# Machine-learning estimates for materials that may not exist

## NiCe2S4 [Cmce], neutral vacant sulfur site
ML-r2SCAN results
vacancy-induced change in total magnetic moment: 0.840 μ_B

## TlNb3O8 [P-3]
ML-r2SCAN results
energy separation to the next conduction band: 0.11 eV

## Ru3IrTe8 [Pnma]
ML-r2SCAN results
N(EF): 0.309 per eV per atom

## Sc3CuBe4Y2 [P-4m2]
ML-r2SCAN results
N(EF): 0.701 per eV per atom